# ML estimates for materials that may not exist

According to ML-r2SCAN+rVV10, a neutral vacancy on the S sublattice (V_{S}) in Zr4Mn2NiPdRh2S4 (space group R3m) (S-rich) has a defect formation energy of 3.86 eV. At the ML-r²SCAN level, a neutral vacancy on the Sr sublattice (V_{Sr}) in SrPbO2 (space group Pnma) (Sr-rich) shows a defect formation energy of 7.93 eV. According to ML-r²SCAN, a neutral vacancy on the O sublattice (V_{O}) in wolframite-type indium orthoniobate (O-rich) has a defect formation energy of 4.86 eV. At the ML-r²SCAN level, a neutral vacancy on the O sublattice (V_{O}) in zinc metatitanate (space group R3c) (O-rich) shows a defect formation energy of 5.32 eV. At the ML-r²SCAN level, a neutral vacancy on the As sublattice (V_{As}) in Al4As3P (space group P-43m) (As-rich) shows a defect formation energy of 4.60 eV. At the ML-r²SCAN level, a neutral N vacancy in Ti4SiN2 (space group Cmcm) (N-rich) shows a defect formation energy of 4.02 eV. At the ML-r²SCAN level, a neutral vacancy on the O sublattice (V_{O}) in copper(II) diselenite (space group C2/c) (O-rich) shows a defect formation energy of 2.05 eV. According to ML-r²SCAN, a neutral vacancy on the O sublattice (V_{O}) in lanthanum dimolybdate (space group Pca2_1) (O-rich) has a defect formation energy of 4.00 eV. At the ML-r²SCAN level, a neutral vacancy on the Ge sublattice (V_{Ge}) in Pt7Ge (space group Fm-3m) (Ge-rich) shows a defect formation energy of 0.83 eV. At the ML-r²SCAN level, a neutral vacancy on the Ga sublattice (V_{Ga}) in Ga8As7N (space group F-43m) (Ga-rich) shows a defect formation energy of 2.68 eV. According to ML-r²SCAN, a neutral vacancy on the O sublattice (V_{O}) in La2ScMgO (space group P4/mmm) (O-rich) has a defect formation energy of 6.95 eV. According to ML-r²SCAN, a neutral vacancy on the O sublattice (V_{O}) in MnRuO4 (space group Cmmm) (O-rich) has a defect formation energy of 3.32 eV. According to ML-r²SCAN, a neutral vacancy on the Ti sublattice (V_{Ti}) in BaTiAs2O8 (space group P-3m1) (Ti-rich) has a defect formation energy of 15.32 eV. At the ML-r²SCAN level, a neutral vacancy on the Bi sublattice (V_{Bi}) in Se6AuBi2 (space group P-62m) (Bi-rich) shows a defect formation energy of 1.49 eV. According to ML-r²SCAN, a neutral N vacancy in CeBN2 (space group R-3c) (N-rich) has a defect formation energy of 4.08 eV. At the ML-r2SCAN+rVV10 level, a neutral Cu vacancy in Tl4Fe3Cu3O4 (space group P63/m) (Cu-rich) shows a defect formation energy of 0.31 eV. At the ML-r²SCAN level, a neutral vacancy on the O sublattice (V_{O}) in NaLiAl2TiSi3O12 (space group P2_1) (O-rich) shows a defect formation energy of 5.73 eV. At the ML-r²SCAN level, a neutral vacancy on the O sublattice (v_{O}) in kagome-staircase nickel orthovanadate (O-rich) shows a defect formation energy of 4.84 eV. According to ML-r²SCAN, a neutral Dy vacancy in DyMn2 (space group P63/mmc) (Dy-rich) has a defect formation energy of 2.74 eV. According to ML-r2SCAN+rVV10, a neutral vacancy on the S sublattice (V_{S}) in CdAlAsS (space group R3m) (S-rich) has a defect formation energy of 3.22 eV. According to ML-r2SCAN+U, a neutral vacancy on the La sublattice (V_{La}) in CdLaFeIrO6 (space group Pc) (La-rich) has a defect formation energy of 9.20 eV. According to ML-r²SCAN, a neutral vacancy on the N sublattice (V_{N}) in Ba6PdP2N (space group P2_1/c) (N-rich) has a defect formation energy of 1.63 eV. According to ML-r²SCAN, a neutral vacancy on the O sublattice (V_{O}) in ZnMnTeO6 (space group P312) (O-rich) has a defect formation energy of 2.95 eV. According to ML-r²SCAN, a neutral vacancy on the Ga sublattice (V_{Ga}) in Rb3Ga2As2 (space group Immm) (Ga-rich) has a defect formation energy of 0.86 eV. According to ML-r²SCAN, a neutral vacancy on the Co sublattice (V_{Co}) in Dy2LuAlCoO7 (space group P-62c) (Co-rich) has a defect formation energy of 2.38 eV. According to ML-r2SCAN+rVV10, a neutral vacancy on the S sublattice (V_{S}) in AgCrTiS4 (space group P2_1/m) (S-rich) has a defect formation energy of 1.79 eV. According to ML-r2SCAN+U, a neutral vacancy on the O sublattice (V_{O}) in C16H10N2OS (space group P-1) (O-rich) has a defect formation energy of 3.05 eV. At the ML-r²SCAN level, a neutral vacancy on the O sublattice (V_{O}) in selenious anhydride (space group Pna2_1) (O-rich) shows a defect formation energy of 1.71 eV. At the ML-r2SCAN+rVV10 level, a neutral vacancy on the S sublattice (V_{S}) in Sn3ScS4 (space group P2/c) (S-rich) shows a defect formation energy of 2.10 eV. According to ML-r²SCAN, a neutral vacancy on the Cu sublattice (V_{Cu}) in Mg2CuSn (space group P2_1/m) (Cu-rich) has a defect formation energy of 0.24 eV. At the ML-r2SCAN+U level, a neutral vacancy on the O sublattice (V_{O}) in NiScFeO4 (space group P4_122) (O-rich) shows a defect formation energy of 4.79 eV. At the ML-r²SCAN level, a neutral Se vacancy in Ca3ZrGe2Se7S (space group Pmc21) (Se-rich) shows a defect formation energy of 1.47 eV.